Estimates, from a fitted model

Columns: ML-estimated band gap [eV]; ML-estimated formation enthalpy [eV/atom]; ML-estimated T_m [kelvin]; ML-estimated thermal conductivity [W/(cm K)]; ML-estimated static dielectric constant ε_s
Al1.95Tb0.05S3 | 3.79, -1.38, 1400, 0.024, 14.5
CdBiSe2F | 1.00, -1.02, 1000, 0.009, 61
BN0.97S0.03 | 5.64, -1.33, 1900, 1.5, 6.3
Rb9Sb2Te2As3S13 | 1.96, -0.91, 800, 0.0047, 9.5
SnNa2Cl4 | 3.69, -1.63, 590, 0.0067, 12.8
NdBaAsO | 1.33, -2.39, 2000, 0.019, 22.7
BaCu2Ge0.43Sn0.57Se4 | 1.61, -0.84, 1100, 0.0068, 11.9
Al1.97In0.03S3 | 3.87, -1.32, 1300, 0.026, 13.8
Y0.96Eu0.04H3O3 | 5.71, -2.12, 970, 0.031, 12.9
InCuSe0.6S1.4 | 1.31, -0.58, 1300, 0.037, 11.5
cubic Pb0.76Ag0.24Se [#225] | 0.24, -0.40, 1100, 0.008, 117
hexagonal Pb2K3Br9 [#176] | 2.74, -1.35, 700, 0.0042, 12.7
RbHo0.8Er0.2Te2 | 2.28, -1.55, 1600, 0.012, 11.3
Cr2S2.95O0.05 | 0.96, -0.92, 1600, 0.039, 16.2
Ce0.5Tb0.5SCl | 2.14, -2.54, 1600, 0.012, 13.3
Co0.04Zn1.96GeO4 | 4.49, -1.91, 1700, 0.063, 7.3
SbSn2Se2Br3 | 1.73, -0.55, 650, 0.0061, 34.2
BiAlSe3 | 1.11, -0.65, 1100, 0.0072, 29.9
Zn0.9S0.85Al0.1P0.15 | 2.86, -0.98, 1700, 0.036, 9.2
K2CdGe2O6 | 4.02, -1.93, 1300, 0.024, 7.7
Tl0.8In0.9Sn0.1Se2 | 1.74, -0.56, 940, 0.0046, 25.4
Ho3Rb3P4S16 | 3.00, -1.27, 1200, 0.010, 10.0
Tb1.86Y0.14O3 | 4.79, -3.86, 2500, 0.049, 13.2
PdHoSb | 0.21, -1.21, 1800, 0.027, 18.1
orthorhombic Sb0.26As2.74N5 [#44] | 2.53, 0.38, 840, 0.10, 11.7
Tl2Se3 (dithallium triselenide) | 1.08, -0.23, 650, 0.0054, 28.3
TaI5 (tantalum(V) iodide) | 1.34, -0.47, 660, 0.0069, 7.6
CaTi4Mn3O12 | 2.14, -2.98, 1800, 0.024, 87
O4Ru | 3.01, -0.64, 320, 0.036, 5.7
AlInLi2SiSe6 | 2.96, -0.98, 1100, 0.014, 8.8
Bi2Zn2As7 | 0.45, -0.11, 830, 0.018, 26.7
Sn2SbS0.68Se1.32I3 | 1.54, -0.38, 680, 0.0045, 36.9